crystal	symmetry	functional	L*
tetragonal Sn2MnAg	#123	ML-r2SCAN	85
monoclinic Pu3Si2	#14	ML-r2SCAN	76
CrPt	P4/mmm	ML-r2SCAN	82
orthorhombic Zn5Fe6Au	#71	ML-r2SCAN	79
rhombohedral Ti2Co3Pt	#166	ML-r2SCAN	82
Ge8IrGa2	C2/m	ML-r2SCAN	75
tetragonal ZrTa2Nb	#123	ML-r2SCAN	76
hexagonal CaZnNi8Te2	#186	ML-r2SCAN	80
tetragonal ScRhAl6	#123	ML-r2SCAN	80
tetragonal YIrPdGe2	#129	ML-r2SCAN	75
hexagonal La2Cu3Al	#194	ML-r2SCAN	84
orthorhombic La3Mg3Zn8	#71	ML-r2SCAN	84
orthorhombic Y4Cu2Ni14Ag2Pd	#25	ML-r2SCAN	81
monoclinic Ba2AgAu6Sn	#12	ML-r2SCAN	81
rhombohedral YIr2Cu	#166	ML-r2SCAN	83
tetragonal Pt6PdAl	#123	ML-r2SCAN	86